Estimated by a model fitted to DFT

crystal, theory, remark, work of separation [J/m²]
MAX-phase Ti2GaN(0001) grown on fcc Al(110), surrogate r2SCAN+rVV10, -, 3.71
fcc Cu(111) grown on hexagonal Re(10-10), surrogate r2SCAN+rVV10, -, 4.01
trigonal Sc2C(0001) grown on cubic NaBr(100), surrogate r2SCAN+rVV10, this method failed a lab check: work of separation, 0.51
Ni(001) bonded to Ta-terminated Ta2N(10−11), surrogate r2SCAN+rVV10, "this method has passed no lab check, and failed one on pairs that react", 5.17
tetragonal Nb5Ge3(110) grown on Chevrel-phase Mo3Te4(01-12), surrogate r2SCAN+rVV10, -, 1.96
Cmc21 Ge2ON2(110) on P-3m1 MgBr2(0001), surrogate r2SCAN+rVV10, -, 0.21
Cd(0001) bonded to NiSi2(111), surrogate r2SCAN+rVV10, "this method has passed no lab check, and failed one on pairs that react", 1.29
Pbcn V2C(010) on R-3m PtCoO2(0001), surrogate r2SCAN+rVV10, -, 6.34